Properties predicted by machine learning for real and hypothetical materials:

When Mg$_{\mathrm{Cu}}$ in strontium copper sulfide SrCu$_2$S$_2$ in No. 70 (in the growth regime where the defect forms most readily) is calculated with ML-r2SCAN with HSE06 band edges (remark: further charges may be stable), the formation energy ΔE$_f$ with the Fermi level at the center of the bandgap is 1.51 eV.

When Nd$_{\mathrm{Cd}}$ in Ag$_2$CdSnSeS$_3$ in No. 8 (in the growth regime where the defect forms most readily) is calculated with ML-r2SCAN+rVV10 with HSE06 band edges (remark: further charges may be stable), the formation energy ΔE$_f$ with the Fermi level at the center of the bandgap is 1.24 eV.

We ran ML-r2SCAN with HSE06 band edges on V$_{\mathrm{O}}$ in magnesium cobalt aluminum oxide Mg$_{30}$CoAlO$_{32}$ in No. 123 (in the growth regime where the defect forms most readily) (remark: further charges may be stable) and found that its formation energy ΔE$_f$ with the Fermi level at the center of the bandgap is 2.76 eV.

We ran ML-r2SCAN with HSE06 band edges on C$_{\mathrm{N}}$ in Ca$_2$NF in No. 227 (in the growth regime where the defect forms most readily) (remark: further charges may be stable) and found that its formation energy ΔE$_f$ with the Fermi level at the center of the bandgap is 2.22 eV.